formula  space group  method  conduction-band effective mass [mₑ]
rubidium molybdenum fluoride RbMoF5  C2/c  ML-r2SCAN  17.6
BaCu2(TeO3)2Cl2  P2_1  ML-r2SCAN  7.0
C8H7NO6  P21/m  ML-r2SCAN+rVV10  4.0
ZrAl2H4PdO9  C2  ML-r2SCAN  3.3
calcium niobium zinc oxide CaNb4ZnO12  I4/mmm  ML-r2SCAN, without spin-orbit coupling, over all directions  0.58
AgH4F5  I4_1/a  ML-r2SCAN  0.60
C10H4Mg2O9  C2/c  ML-r2SCAN+rVV10  5.4
CsLi6YSiS7  P-1  ML-r2SCAN+rVV10, without spin-orbit coupling, over all directions  0.96
BaSr2MgSe4  P2/m  ML-r2SCAN+rVV10  0.45
GaAsS4  P2_1/m  ML-r2SCAN+rVV10  0.72
C16H15NOS  Cc  ML-r2SCAN+rVV10  5.8
Hg2SiO4  I-4  ML-r2SCAN+rVV10  0.32
Hf2Zr2GePdO12  Pca21  ML-r2SCAN  3.0
Rb2AuHI6  I4/mmm  ML-r2SCAN+rVV10  0.28
Si16H14N2NbO5  P-1  ML-r2SCAN+rVV10  4.5
Be7SiN6  P-4m2  ML-r2SCAN, over all directions  0.48